{"compound": "Hf4BeN2", "space_group": "Cmcm", "system": "(023) surface", "method": "ML-r²SCAN", "workfunction [eV]": 3.63}
{"compound": "InMnTeO6", "space_group": "P-31c", "system": "at 300 K", "method": "ML-r²SCAN+U", "lattice contribution to thermal conductivity in the isotopically pure limit [W/(m K)]": 10.6}
{"compound": "La3Co2Hg9Pd7", "space_group": "P-6m2", "system": "(0001) surface", "method": "ML-r²SCAN", "E_surf [J m⁻²]": 0.82}
{"compound": "Fm-3m SrO(100) on Pbcn Rh2S3(010)", "method": "ML-r²SCAN+rVV10 with HSE06 band edges", "valence band offset E_v(SrO) − E_v(Rh2S3) [eV]": -0.07}
{"compound": "Ba2PaBi3", "space_group": "Fddd", "system": "point defect Pb_Bi, in the growth that favours it most", "method": "ML-r²SCAN with HSE06 band edges", "remark": "further charges may be stable", "formation energy with the Fermi level at midgap [eV]": 0.51}
{"compound": "Cd(0001) bonded to RuB2(210) (ruthenium diboride structure)", "method": "ML-r²SCAN+rVV10", "remark": "this method failed a lab check", "separation work [J m⁻²]": 1.81}
{"compound": "Ti5Sn3/GaSb(001) interface", "method": "ML-r²SCAN with HSE06 band edges", "remark": "this method failed a lab check", "E_c − E_F at the interface [eV]": 0.44}
{"compound": "VP4/Si(001) interface", "method": "ML-r²SCAN with HSE06 band edges", "remark": "this method failed a lab check", "E_c − E_F at the interface [eV]": 0.41}
{"compound": "C7I6N2", "space_group": "P2_1", "method": "ML-HSE06", "estimated band gap [eV]": 2.91}
{"compound": "Cu5Ga", "space_group": "R32", "method": "ML-r²SCAN", "estimated band gap [eV]": 0.00}
{"compound": "BAsO4", "space_group": "P3121", "system": "F on O's site, in the growth that favours it most", "method": "ML-r²SCAN with HSE06 band edges", "remark": "further charges may be stable", "formation energy with the Fermi level at midgap [eV]": 1.50}
{"compound": "ScPd6Ga", "space_group": "Cmmm", "method": "ML-r²SCAN", "shear modulus [GPa]": 51}